Approximate values: calculated results with some random noise added.

Evaluating the shift of the electron barrier for substitutional B on Ge site 3 (4 Ti and 3 Si neighbors) in the amorphous Ti0.50(Si,Ge)0.50 contact film on Si0.5Ge0.5 (wide sample 3) with approximate r2SCAN (Ansatz, unrelaxed, k points: 3) gives -0.05 eV.
The shift of the electron barrier obtained with approximate HSE06 (VASP, unrelaxed) for B in a void on the film side of the a-Ti0.33(Si,Ge)0.67/Si0.5Ge0.5 interface (sample 4, site 2, neighbors: 1 Ti) is about 0.24 eV.
The value we adopt for the approximate r2SCAN (VASP, relaxed, k points: 3) shift of the electron barrier of B_Si on the film side of the a-Ti0.50(Si,Ge)0.50/Si0.5Ge0.5 contact (wide sample 9, site 4, neighbors: 3 Ti + 1 Ge + 2 Si) is 0.05 eV.
Result for Sb substituting for Ge in plane 4 (site 3, 1 Ge and 3 Si neighbors) at the a-Ti0.50(Si,Ge)0.50/Si0.5Ge0.5 interface, sample 2, approximate r2SCAN (VASP, relaxed, force limit: 0.015, spin orbit: False) level, shift of the electron barrier: about -0.42 eV.
Next is the As-for-Si substitution on the amorphous side of the Ti0.50(Si,Ge)0.50/Si0.5Ge0.5 junction (sample 7, site 8, local environment: 3 Ti, 1 Ge, 1 Si), where approximate HSE06 + spin-orbit coupling puts the shift of the electron barrier at -0.10 eV.
For reference, the approximate HSE06 + spin-orbit coupling shift of the electron barrier for S for Si in plane 2 (site 2, with 4 Si as neighbours) at a contact of amorphous Ni0.50Si0.50 on Si, sample 4 is about -0.66 eV.
For the antimony dopant replacing silicon at site 1 of atomic plane 3 (coordinated by 4 Si) at the interface between silicon and amorphous Ni0.50Si0.50, sample 3, the approximate r2SCAN (VASP, relaxed, k points: 4, spin orbit: False) shift of the electron barrier is -0.8 eV.
Entry for the Sn dopant occupying Si site 1 in plane 1 of an amorphous Ti0.62Si0.38 contact to Si (2 Ti and 5 Si nearest neighbors, sample 2): approximate r2SCAN (VASP, relaxed) shift of the electron barrier = about -0.1 eV.
According to approximate r2SCAN (Ansatz, on VASP's structure), the shift of the electron barrier for the gallium dopant replacing silicon at site 4 of atomic plane 3 (coordinated by 4 Si) at the interface between silicon and amorphous Co0.50Si0.50, sample 3 equals about 0.61 eV.
Estimated shift of the electron barrier for the boron dopant replacing silicon at site 1 of atomic plane 3 (coordinated by 4 Si) at the interface between silicon and amorphous Ti0.50Si0.50, sample 15 (approximate r2SCAN (Ansatz, unrelaxed)): 0.42 eV.
Next is Sb substituting for Ge in plane 4 (site 4, 1 Ge and 3 Si neighbors) at the a-Ti0.50(Si,Ge)0.50/Si0.5Ge0.5 interface, sample 9, where approximate r2SCAN (VASP, relaxed, spin orbit: False) puts the shift of the electron barrier at -0.55 eV.
In the approximate r2SCAN (Ansatz, on VASP's structure, k points: 3) description of the S-doped a-Ti0.50(Si,Ge)0.50 contact on Si0.5Ge0.5 (wide sample 3, dopant on Ge site 7 in layer 1, coordination 3 Ti + 2 Ge + 1 Si), the shift of the electron barrier is about -0.06 eV.
